Machine-learning estimates, not calculations

the Si-terminated 312 MAX-type Ti<sub>3</sub>SiC<sub>2</sub>(0001)–Na(110) interface was studied in ML-estimated r2SCAN+rVV10 (remark: this method has passed no lab check, and failed one on pairs that react), where its work of interfacial separation per unit area equals 1.37 J m⁻².
a Pm-3m LaCd(111)/I4/mcm CuAl<sub>2</sub>(110) stack was studied in ML-estimated r2SCAN+rVV10, where its interface separation energy equals 2.3 J m⁻².